Estimated by a model fitted to DFT

Compound; Method; Work per unit area to separate the interface into two free surfaces [J/m²]
Pm-3m LaPd3(110) on I4/mcm W5Si3(110); ML-estimated r²SCAN+rVV10; 3.62
ZrGe(110) [Pnma] grown on CoSn(101̄0) [P6/mmm]; ML-estimated r²SCAN+rVV10; 2.75
AlInP₂(112) [P4̄m2] [zincblende (110)] grown on BaMgF₄(010) [Cmc2₁]; ML-estimated r²SCAN+rVV10; 0.86
ScSe(100) [Fm3̄m] grown on CrB(010) [Cmcm]; ML-estimated r²SCAN+rVV10; 2.26